Machine-learning estimates, not calculations

Crystal	Space group	System	Functional	Migration barrier [eV]
hafnium(IV) oxide (HfO2)	No. 14	W_i diffusion, monoclinic, 6+ charge state	estimated HSE06	2.39